crystal & symmetry & functional & surface energy [J/m²] \\
\hline
C$_2$Mo$_2$Ta(10$\bar{1}$) & #14 & ML-DFT-r2SCAN & 2.4 \\